Neural-network predictions for known or invented materials

We ran ML-DFT (r2SCAN) on Cu2CaGeS4 (C2, No. 5) and found that its hole effective mass is 0.88 m0.